* amorphous Ta77Ti20Ba3 oxide: ML-r2SCAN+rVV10 (remark: a learned potential made the glass) formation energy -3.10 eV per atom
* amorphous SiO2-Al2O3-La2O3 (25.7 mol% Al2O3 and 13.2 mol% La2O3, balance SiO2): ML-r2SCAN+rVV10 (remark: a learned potential made the glass) formation energy -3.23 eV per atom
* amorphous B0.77Na0.19Al0.04OxNy (N/(N+O) = 0.44): ML-r2SCAN+rVV10 (remark: a learned potential made the glass) formation energy -1.80 eV per atom
* amorphous Ga34Si12Se54: ML-r2SCAN+rVV10 (remark: a learned potential made the glass) formation energy -0.49 eV per atom